Estimated by a model fitted to DFT

Formula	Symmetry	Case	Theory	Remark	Result
β-Ga2O3	C2/m	Al on Ga's site next to interstitial Cl	estimated HSE06	shallow levels aren't counted	Ec − ε(0/−) 0.61 eV
bixbyite In2O3	Ia-3	Mg on In's site next to Na on In's site	estimated HSE06	shallow levels aren't counted	Ec − ε(0/−) 1.52 eV
C	Fd-3m	Ag on C's site next to interstitial F	estimated HSE06	shallow levels aren't counted	Ec − ε(0/−) 3.44 eV
α-quartz SiO2	P3221	Sr on Si's site next to interstitial vanadium (V, which isn't a vacancy)	estimated HSE06	shallow levels aren't counted	Ec − ε(2+/+) 7 eV
2H-tungsten disulfide	P63/mmc, hexagonal	Sn_W-Re_W associate	ML-HSE06	shallow levels aren't counted	Ec − ε(0/−) 1.4 eV
B4 zinc oxide	-	C_i-Ca_Zn associate	ML-estimated HSE06	shallow levels aren't counted	Ec − ε(+/0) 0.71 eV
α-alumina	-	Ta_Al-Ba_Al associate	estimated HSE06	shallow levels aren't counted	Ec − ε(+/0) 2.84 eV
4H-silicon carbide	P63mc, hexagonal	Sb_Si-P_Si associate	surrogate HSE06	shallow levels aren't counted	Ec − ε(2+/0) 0.29 eV
wurtzite gallium nitride	-	N_i-P_Ga associate	ML-estimated HSE06	shallow levels aren't counted	Ec − ε(3+/2+) 2.92 eV
zinc-blende Si0.5Ge0.5	F-43m, cubic	N_i-Ca_Ge associate, alloy in an ordered configuration	ML-HSE06	shallow levels aren't counted	Ec − ε(+/0) 0.87 eV
2H-aluminum nitride	-	V_Al-Li_Al associate	estimated HSE06	shallow levels aren't counted	Ec − ε(−/2−) 3.33 eV
cubic Sc2O3	Ia-3	Br on O's site next to C on O's site	ML-predicted HSE06	shallow levels aren't counted	Ec − ε(+/−) 2.42 eV
tetragonal strontium titanate	-	La_Sr-Ca_Ti associate	ML-predicted HSE06	shallow levels aren't counted	Ec − ε(+/−) 2.59 eV
rutile SnO2	P42/mnm	Cd on Sn's site next to interstitial F	ML-predicted HSE06	shallow levels aren't counted	Ec − ε(−/2−) 1.36 eV
silicon-I	-	K_i-Au_Si associate	surrogate HSE06	shallow levels aren't counted	Ec − ε(0/−) 0.3 eV
A-type lanthanum oxide	-	F_i-In_La associate	estimated HSE06	shallow levels aren't counted	Ec − ε(+/0) 4.74 eV